Machine-learning estimates, not calculations

| compound | theory | remark | ideal work of separation [J m⁻²] |
|---|---|---|---|
| aluminum nitride (0001)B on a potassium bismuthide (0001) substrate | ML-r²SCAN+rVV10 | - | 1.92 |
| I4/mmm Dy2O2Te(102) on P4/nmm SnO(001) | ML-r²SCAN+rVV10 | - | 0.39 |
| strontium molybdate (001) on a copper zinc germanium sulfide (001) substrate | ML-r²SCAN+rVV10 | - | 0.59 |
| ZrW2(111) on a TbMg(110) substrate | ML-r²SCAN+rVV10 | - | 3.18 |
| Cu2SnTe3(010) on a palladium monogermanide (011) substrate | ML-r²SCAN+rVV10 | - | 1.08 |
| bismuth(0001)/indium oxide (0001) (corundum structure) interface | ML-r²SCAN+rVV10 | this method failed a lab check: a work of adhesion's change between two substrates | 0.57 |
| Pnma Pd3B(110) on R32 Ni3Se2(10-11) | ML-r²SCAN+rVV10 | - | 1.86 |
| Zr5Te4(100) on a LaMg(110) substrate | ML-r²SCAN+rVV10 | - | 1.13 |